Estimated by a model fitted to DFT

ML-predicted hybrid DFT (HSE06) run on 4H-SiC [P63mc, no. 186], complex of C-site Pt and N in an interstitial position finished: E_bind (neutral pair from neutral constituents, > 0 is attractive) = 1.7 eV
ML-predicted hybrid DFT (HSE06) run on monoclinic HfO2 [P21/c, no. 14], complex of O-site I and Hf-site La finished: E_bind ((I_O-La_Hf)^{×} formed from I_O^{•} + La_Hf′, > 0 is attractive) = 0.78 eV
estimated hybrid DFT (HSE06) run on alpha-Al2O3, complex of Al-site Li and K in an interstitial position finished: E_bind ((Li_Al-K_i)^{•} formed from Li_Al^{×} + K_i^{•}, > 0 is attractive) = 1 eV
estimated hybrid DFT (HSE06) run on monoclinic ZrO2 [P21/c, no. 14], complex of Zr-site Fe and Co in an interstitial position finished: E_bind (Fermi level at the conduction band minimum, > 0 is attractive) = 0.4 eV
surrogate hybrid DFT (HSE06) run on β-Ga2O3, complex of Ga-site Mo and Ga-site Ti finished: E_bind (Fermi level at the host's own trapped hole's level, > 0 is attractive) = -1 eV